A fitted model's guesses for real and hypothetical materials:

ML-RPBE gives the ThCu₂P₂(100) surface (No. 129) an adsorption energy of N by RPBE of -0.39 eV. ML-r2SCAN+rVV10 with HSE06 band edges predicts that HfW₂(110) [Fd3̄m] deposited on CaMg₂Bi₂(101̄1) [P3̄m1] (remark: this method failed a lab check) has an electron barrier of 0.43 eV. ML-r2SCAN+rVV10 gives InPSe2S2 (C2) an electron effective mass of 0.81 electron masses. ML-r2SCAN+rVV10 gives aluminum antimonide (110) [F4̄3m] deposited on hafnium oxide (210) [Pca2₁] (remark: this method failed a lab check) a work of separation of 1.05 J/m². ML-r2SCAN gives lanthanum in rhodium at 800 K a free energy of segregation to grain boundaries of -1.79 eV. ML-r2SCAN+rVV10 predicts that Ba₂Ni₂Sn (No. 71) has a shear modulus of 16.5 GPa. ML-r2SCAN gives Mg₅Ag₃ (No. 193) a formation energy of -0.14 eV per atom. ML-r2SCAN+rVV10 gives magnesium iodide (0001) [P3̄m1] deposited on germanium selenide (001) [Pnma] (remark: this method failed a lab check) a work of separation of 0.21 J/m².